Output of a DFT surrogate for real and hypothetical materials (not first-principles results):

* crystalline Hf3V/a-HfO2 interface: ML-r2SCAN (remark: a learned potential made the glass; this method failed a lab check) WF_eff 3.6 eV
* (10-12) hexagonal Ta2Pt3In surface [P6_3/mmc, hexagonal]: ML-r2SCAN surface formation energy 1.9 J m⁻²
* TiMoW6C8 [P63/mcm]: ML-r2SCAN compression modulus 367 GPa
* amorphous Al5Sb95: ML-r2SCAN (remark: a learned potential made the glass) zero-frequency dielectric constant 32
* rhombohedral Hf2Ir3Ti2 [R-3m, rhombohedral]: ML-r2SCAN enthalpy of formation -0.9 eV atom⁻¹
* CuSc2S4 [C2/m]: ML-r2SCAN (remark: without LO-TO splitting) highest Γ-point phonon frequency 364 1/cm
* rhombohedral MgCd4O8 [R-3m, rhombohedral], paired Mg-on-Cd and Cd-on-Mg antisites, charge: 0: ML-r2SCAN+U swap energy ΔE_swap for two nearby atoms -0.3 eV
* CdBiSb [P1], neutral Bi vacancy, Bi-rich: ML-r2SCAN+rVV10 energy of formation 0.6 eV
* CaLa3B4Pd16 [C2/c], (111) surface: ML-r2SCAN electron work function 3.6 eV
* bilayer (IO)2SeO4: ML-r2SCAN+rVV10 (remark: this method failed a lab check) interfacial work of separation 0.39 J m⁻²
* tetragonal YSi2(101) contact on orthorhombic MgTe2O5(010): ML-r2SCAN+rVV10 with HSE06 band edges (remark: this method failed a lab check) Schottky barrier to the conduction band 1.3 eV
* monoclinic KNaMgO2 [C2/c, monoclinic]: ML-r2SCAN ε_inf 2.7
* WN on an AlN(0001) substrate: ML-r2SCAN interface energy -0.1 J m⁻²
* F-43m AlSb(100) on Fddd RuAl2(101): ML-r2SCAN+rVV10 with HSE06 band edges valence band lineup (AlSb measured from RuAl2) -0.7 eV
* Rh(001) deposited on WC-terminated W2C(110) (ζ-Fe2N type): ML-r2SCAN+rVV10 (remark: this method failed a lab check) ideal work of separation (W_sep) 5.1 J m⁻²
* Ba2TlV3O11 [P21/c]: ML-r2SCAN+U predicted VBM–CBM gap 2.9 eV